* ordered ZrSe1.5S0.5 (P-6m2, no. 187), neutral Se vacancy, Se-rich growth conditions: ML-r2SCAN+rVV10 defect formation energy 2.99 eV
* SnMgCu2Te4 (I-42m, no. 121), Sn on the Cu site: ML-HSE06 (remark: further charges may be stable) transition level above valence band (+1/0) 0.89 eV
* GdZnCuRhO5 (Pnma): ML-r2SCAN+U+rVV10 energy of formation -1.86 eV/atom
* V8GaSbC4 (Cmmm): ML-r²SCAN energy of formation -0.46 eV/atom